Within ML-r²SCAN+rVV10, the 1L-MoTe2/HfTe2 interface is found to have an ideal work of separation (unrelaxed) of 0.27 J m-2. Al3Sn deposited on amorphous ZrO2 was studied in ML-r2SCAN (remark: a learned potential made the glass; this method failed a lab check), where its effective metal work function equals 3.67 eV.